Calculated results with some random noise added

formula & space group & case & method & migration barrier in the (0 0 1) plane [eV] \\
\hline
GaN & P63mc & Zr migration by the interstitial mechanism, wurtzite, charge +2 & approximate HSE & 1.62 \\